triclinic Ca2 F8 Zn1 [P-1] by ML-r2SCAN shifted to the HSE06 gap → energy at which direct absorption first reaches 10 per micrometre 2.32 eV